{"compound": "Gd2UO6", "space_group": "C2/c", "method": "ML-PBEsol+U", "static dielectric constant": 20}
{"compound": "BL Fe3Se4", "method": "ML-r2SCAN+rVV10", "remark": "this method failed a lab check", "work of separation [J/m²]": 0.38}
{"compound": "BeTi2MgN4", "space_group": "P42/nnm, No. 134", "method": "ML-DFT-PBEsol", "bulk modulus [GPa]": 216}
{"compound": "SrSnO3–CaSnO3 heterointerface on Sr0.5Pb0.5TiO3(001)", "method": "an ML model of a dielectric-dependent hybrid + spin-orbit coupling", "remark": "this method failed a lab check", "hole barrier from the first layer into the second [eV]": 0.0}
{"compound": "BaTaNbO6", "space_group": "P63", "method": "ML-r2SCANh", "predicted band gap [eV]": 5.3}
{"compound": "NiCa4O6", "space_group": "R-3c, No. 167", "method": "ML-r2SCAN+U and HSE06", "static dielectric constant": 15}
{"compound": "MoSi2(110)–single-layer MoSSe (Se side down) interface", "method": "ML-r2SCAN+rVV10 with HSE06 band edges", "remark": "this method failed a lab check", "electron barrier [eV]": 0.7}
{"compound": "BaGaF4", "space_group": "Cmcm", "method": "ML-r2SCAN+U", "mean electron effective mass [m_e]": 0.9}
{"compound": "Bi2Te3", "space_group": "R-3m, No. 166", "system": "V_Bi (q = 0) defect, Bi-rich", "method": "ML-r2SCAN+rVV10", "formation energy [eV]": 2.2}
{"compound": "Mg2La on β-Ga2O3(001)", "method": "ML-DFT-r2SCAN", "interface energy [J/m²]": -5.2}
{"compound": "Mg3S2Se", "space_group": "Cc", "system": "F on Se's site", "method": "ML-DFT-HSE06", "remark": "further charges may be stable", "transition level above valence band (0/-1) [eV]": 3.6}
{"compound": "BiLaBa2O6", "space_group": "C2/m, No. 12", "system": "Sn_Bi defect", "method": "ML-r2SCAN with HSE06 band edges", "remark": "further charges may be stable", "transition level above valence band (0/-1) [eV]": 1.1}